Learned estimates of DFT results for possibly hypothetical materials.

* potassium silver iridium chloride KAg₂IrCl₆ in P2₁: ML-r²SCAN+rVV10 hole mass 2.86 m_e
* a-Ni$_{67}$H$_{33}$ (2.822 g/cc): ML-r²SCAN+rVV10 (remark: a learned potential made the glass) Young's modulus 248 GPa